Machine-learning estimates, not calculations

formula, case, functional, E_bind for Cl(C)^× + Cu(i)′ ⇌ (Cl(C)-Cu(i))′ (> 0 is attractive) [eV]
4H-silicon carbide, complex of an interstitial copper atom and a chlorine dopant on a carbon site (Cu(i)–Cl(C)), ML-HSE, 1.24